Estimated by a model fitted to DFT

## Cu(001) bonded to C40-type VSi₂(112̄1)
estimated r2SCAN+rVV10 results
remark: this method has passed no lab check, and failed one on pairs that react
ideal work of separation (W_sep): 3.09 J/m²